# Approximate values from a learned model for materials that may not exist

formula  functional  remark  density [g/cm³]
amorphous Al57Zr43 oxynitride with 41% N  ML-r²SCAN+rVV10  a learned potential made the glass  4.34
non-crystalline Si0.48Al0.31B0.21Ox  ML-r²SCAN+rVV10  a learned potential made the glass  2.30